Neural-network predictions (not first-principles results).

trigonal Pb2HfO5 in P31m, no. 157 (temperature: 300) was studied in ML-r²SCAN, where its mean lattice thermal conductivity with one isotope of each element at 300 K by the Boltzmann equation in r2SCAN equals 2.20 W/(m K).
Fr7SrMg7AgF24 in P-1 (at 300 K) was studied in ML-r²SCAN, where its isotopically pure lattice thermal conductivity equals 0.99 W/(m K).
Within ML-r²SCAN, monoclinic Y4AsRuO14 in C2, no. 5 (T/K = 300) is found to have an isotopically pure lattice thermal conductivity of 3.5 W/(m K).
Within ML-r²SCAN, tetragonal K2AlSi4O10F in I4/m, no. 87 (T/K = 300) is found to have an isotopically pure lattice thermal conductivity of 1.49 W/(m K).
Within ML-r²SCAN, orthorhombic CsCdP in Cmcm, no. 63 (temperature: 300) is found to have a mean lattice thermal conductivity with one isotope of each element at 300 K by the Boltzmann equation in r2SCAN of 1.16 W/(m K).
Ca2Al2O5 in Ima2 was studied in ML-r²SCAN, where its mean lattice thermal conductivity with one isotope of each element at 300 K by the Boltzmann equation in r2SCAN equals 5.5 W/(m K).
As3Se2 in C2/m (temperature: 300) was studied in ML-r²SCAN+rVV10, where its mean lattice thermal conductivity with one isotope of each element at 300 K by the Boltzmann equation in r2SCAN equals 2.04 W/(m K).
monoclinic Ga2FeCrO6 in P2_1/c, no. 14 (T/K = 300) was studied in ML-r²SCAN+U, where its isotopically pure lattice thermal conductivity equals 7.5 W/(m K).